Predictions of a model fitted to DFT for materials that may not exist (not simulated directly):

| crystal | symmetry | case | functional | VBM depth below vacuum [eV] |
|---|---|---|---|---|
| potassium orthotungstate (210) surface | Pnma | from the bulk band edges | ML-hybrid DFT (HSE06) | 7.95 |